Estimated by a model fitted to DFT

According to surrogate hybrid DFT (HSE06), substitutional Cd on the Si site adjacent to substitutional As on the Si site in 4H-SiC in P6_3mc, #186 has a binding energy of the complex ((As_Si–Cd_Si)^{0} from As_Si^{+} + Cd_Si^{-}, > 0 is attractive) of 0.54 eV.
According to estimated hybrid DFT (HSE06), interstitial F next to interstitial Mn in monoclinic HfO2 in P21/c has a binding energy of the complex (neutral pair from neutral constituents, > 0 is attractive) of 2.78 eV.